{"compound": "BaW on amorphous Al2O3", "method": "ML-DFT-r2SCAN", "remark": "a learned potential made the glass; this method failed a lab check", "effective work function [eV]": 3.3}
{"compound": "AgSb/amorphous Al2O3 interface", "method": "ML-DFT-r2SCAN", "remark": "a learned potential made the glass; this method failed a lab check", "effective work function [eV]": 4.4}